Rough figures, taken from calculations and perturbed at random.

Here the bulk-to-site segregation energy for sample 2 of the contact of amorphous Ti$_{0.33}$Si$_{0.67}$ on silicon with Si replaced by Al at plane 4, site 4 (4 Si neighbours) is given by approximate HSE06 + SOC as -0.8 eV.
Q: What is the approximate r2SCAN metastable E(+1/0) - E$_{VBM}$ for a N dopant on an O site ($\mathrm{N_{O}}$) in monoclinic O$_{2}$Zr (P2$_{1}$/c, no. 14)? A: 1.17 eV.
Question: For the Si$_{0.5}$Ge$_{0.5}$/Si(001) heterojunction with Al on an interfacial Ge or Si site (1.69 x 10^14 cm^-2) (remark: the alloy is an ordered stand-in), what is the ΔE (substituting for Si in Si$_{0.5}$Ge$_{0.5}$ atomic layer 2, relative to the main interface site) in approximate HSE06? Answer: about 0.02 eV.
Approximate r2SCAN predicts the mean segregation energy ΔE$_{seg}$ per point defect for the Σ9(221) Co GB modeled in a 2× cell and co-doped with S at interstitial position 1 and F replacing the Co atom with the small local volume to be -1.01 eV.
When interstitial Sb diffusion in anatase O$_{2}$Ti (5+ charge state) (remark: In r2SCAN a form with the displaced host atom further from the guest, or the host further rearranged, lies up to 0.4 eV below the lowest compact form) is treated with approximate r2SCAN, the barrier to long-range migration in three dimensions is about 2.3 eV.
